Surrogate-model predictions for materials that may not exist:

trigonal CsNaPuCl₆ in P3̄1c, #163 by ML-r²SCAN+U → formation energy -2.16 eV/atom